According to ML-r2SCAN+rVV10, Ca₂Sn₂B₆SbP₄ in No. 5 has an E_form of -0.42 eV/atom. According to ML-r2SCAN, Y₅Al₂Te₂ in No. 74 has an E_form of -0.90 eV/atom. At the ML-r2SCAN level, Ca₂Pt₄HfGa₃ in No. 115 shows an E_form of -0.97 eV/atom. At the ML-r2SCAN level, Mg3W2H18 in R-3c shows an E_form of -0.13 eV/atom. According to ML-r2SCAN, CaMgZn₆Sn₄ in No. 191 has an E_form of -0.05 eV/atom. At the ML-r2SCAN+rVV10 level, TeH₁₈C₈SN₁₀ in No. 2 shows an E_form of -0.06 eV/atom. According to ML-r2SCAN+U, Sr3Mn2O6 in R-3c has an E_form of -2.70 eV/atom. At the ML-r2SCAN+rVV10 level, Zn₂BeS₃ in No. 36 shows an E_form of -1.05 eV/atom.